Surrogate-model predictions

crystal; method; work of separation [J/m²]
Cr2AlC(0001)/Nb2AlC(0001) junction; surrogate r²SCAN+rVV10; 5.7
R-3c LaCuO3(10-14) on P63/mmc Ti2GaC(0001); surrogate r²SCAN+rVV10; 7.6
Ni3N(0001)/TiW(111) [bcc (111)] junction; surrogate r²SCAN+rVV10; 5.89
P4/nmm BaHCl(001) on Fm-3m Rb2SnCl6(100); surrogate r²SCAN+rVV10; 0.15